Machine-learning estimates, not calculations

According to surrogate HSE06, N on C's site next to interstitial O in diamond (C) has a pair binding energy at total charge -1 of 4.77 eV.
At the ML-estimated HSE06 level, Be on Mg's site next to Ge on Mg's site in MgO (Fm-3m) shows a neutral-state association energy of 0.72 eV.